{"formula": "Zn₀.₁₈₇₅Cd₀.₈₁₂₅Se/GaAs₀.₃₇₅Sb₀.₆₂₅ heterostructure, coherently strained to (001)-oriented GaAs", "xc": "ML-HSE06 + SOC", "remark": "this method failed a lab check", "valence band offset (first layer relative to the second layer) [eV]": -1.39}
{"formula": "FeNbO4", "sg": "C2/c", "xc": "ML-HSE06 hybrid DFT", "low-frequency dielectric constant": 30.3}
{"formula": "VAg₂SbAu₂", "sg": "Imm2", "xc": "ML-r2SCAN+rVV10", "bulk modulus [GPa]": 110}
{"formula": "NbSc₂NdO₈", "sg": "Cm", "xc": "ML-r2SCAN meta-GGA", "me* [mₑ]": 2.8}
{"formula": "VCu2Ag3HO4F9", "sg": "C2/c", "case": "H migration by the vacancy mechanism, charge: -1, path: the easiest", "xc": "ML-r2SCAN on a learned potential's paths", "E_mig [eV]": 0.90}
{"formula": "Ag (100)/HfS₂ (0001) stack", "xc": "ML-r2SCAN+rVV10 with HSE06 band edges", "remark": "this method failed a lab check", "φBn [eV]": 0.23}
{"formula": "defect chalcopyrite In₂ZnTe₄", "case": "Te-on-Zn antisite", "xc": "ML-HSE06 hybrid DFT", "remark": "further charges may be stable", "trap level Et − Ev (+/0) [eV]": 0.47}
{"formula": "Si₄TeS₇", "sg": "C2", "case": "S diffusing interstitially, path: the easiest", "xc": "ML-HSE06 on a learned potential's paths", "E_mig [eV]": 0.66}
{"formula": "InMgO₂(110)", "sg": "Pnnm", "xc": "ML-r2SCAN meta-GGA", "valence band maximum below the vacuum level [eV]": 4.98}
{"formula": "TaN (101̄1) (P6̄m2) on MoO₃ (100)", "xc": "ML-r2SCAN+rVV10", "remark": "this method failed a lab check", "work per unit area to separate the interface into two free surfaces [J/m^2]": 4.05}
{"formula": "amorphous Ir67B26Al7", "xc": "ML-r2SCAN meta-GGA", "remark": "a learned potential made the glass; the modulus is about 15% above a fully relaxed glass's", "modulus of elasticity in tension [GPa]": 180}
{"formula": "NiCuSbTe₃", "sg": "C2/m", "xc": "ML-r2SCAN+rVV10", "modulus of rigidity (G) [GPa]": 21.3}
{"formula": "Mg₂Si₂As₃P", "sg": "C2", "case": "Al substitutional on Si", "xc": "an ML model of the study of a defect (r2SCAN, against HSE06's band edges)", "remark": "further charges may be stable", "defect formation energy (DFE) with EF at the center of the band gap, under defect-favoring growth conditions [eV]": 0.49}
{"formula": "FeIn₂₄K₄Te₆", "sg": "P1", "xc": "ML-HSE06 hybrid DFT", "estimated bandgap [eV]": 0.00}
{"formula": "Zr₂O₂SeS", "sg": "P2₁", "case": "interstitial H atom", "xc": "an ML model of the study of a defect (r2SCAN+rVV10, against HSE06's band edges)", "remark": "further charges may be stable", "defect formation energy (DFE) with EF at the center of the band gap, under defect-favoring growth conditions [eV]": 1.52}
{"formula": "Sc3Si5 on AlN(0001)", "xc": "ML-r2SCAN meta-GGA", "interfacial energy γ [J/m^2]": 1.38}
{"formula": "MgSrF₄", "sg": "I4₁/a", "xc": "ML-r2SCAN meta-GGA", "ΔEf [eV atom⁻¹]": -3.91}
{"formula": "Ni₁₅B₆Mo₃Pd₅(110)", "sg": "Fm3̄m", "xc": "ML-r2SCAN meta-GGA", "surface energy σ [J/m^2]": 2.37}
{"formula": "Ge–As–Sb–Te glass (19 at.% Ge, 25 at.% As, 14 at.% Sb and 42 at.% Te)", "xc": "ML-r2SCAN+rVV10", "remark": "a learned potential made the glass", "per-atom formation energy [eV atom⁻¹]": 0.07}
{"formula": "Ca₂ZnN₂ (001) on RhF₃ (011̄2)", "xc": "ML-r2SCAN+rVV10", "remark": "this method failed a lab check", "work per unit area to separate the interface into two free surfaces [J/m^2]": 1.90}
{"formula": "Sn₂Zn₃O₇(100)", "sg": "Cmc2₁", "case": "from the bulk band edges", "xc": "ML-r2SCAN meta-GGA", "valence band maximum below the vacuum level [eV]": 6.71}
{"formula": "Zn₃RaSe₄", "sg": "P3₁21", "xc": "ML-r2SCAN+rVV10", "hole effective mass [mₑ]": 0.92}
{"formula": "PbRe₅Ta₁₁", "sg": "Pmma", "xc": "ML-r2SCAN+rVV10", "estimated bandgap [eV]": 0.00}
{"formula": "La4GeSe3", "sg": "I4/mmm", "case": "Ge and La on each other's sites, charge: 0", "xc": "ML-r2SCAN meta-GGA", "E_f (close antisite pair) [eV]": 7.86}
{"formula": "Al-Zr-O-N glass (cation ratio Al:Zr = 96:4, N/(N+O) = 0.93)", "xc": "ML-r2SCAN+rVV10", "remark": "a learned potential made the glass", "per-atom formation energy [eV atom⁻¹]": -1.48}
{"formula": "HfTiPd", "sg": "P4/nmm", "xc": "ML-r2SCAN meta-GGA", "estimated bandgap [eV]": 0.00}
{"formula": "CuPd (110) on YAlO₃ (100) (orthorhombic perovskite structure)", "xc": "ML-r2SCAN+rVV10", "remark": "this method failed a lab check", "reversible work per unit area to separate the interface into two free surfaces [J/m^2]": 1.39}
{"formula": "SnSi₃₈BC₃₉P", "sg": "P1", "xc": "ML-r2SCAN meta-GGA", "modulus of rigidity (G) [GPa]": 200}
{"formula": "Mn₄Sr₇O₁₅", "sg": "P2₁/c", "case": "Sr diffusion via vacancies, ion charge: 3, path: the easiest", "xc": "ML-r2SCAN+U on a learned potential's paths", "E_mig [eV]": 1.68}
{"formula": "Ta₇GdNa₂₁BO₃₁", "sg": "I2₁2₁2₁", "xc": "ML-GW (G₀W₀@r2SCAN)", "estimated bandgap [eV]": 6.22}
{"formula": "Ge–Sb–Se–S glass (18 at.% Ge, 16 at.% Sb, 20 at.% Se and 46 at.% S)", "xc": "ML-r2SCAN with HSE06's shift", "remark": "a learned potential made the glass; this method failed a lab check", "estimated Tauc-plot optical bandgap [eV]": 2.07}
{"formula": "BaCa₇Ge₁₄Au₂", "sg": "P6/mmm", "xc": "ML-r2SCAN meta-GGA", "bulk modulus [GPa]": 57}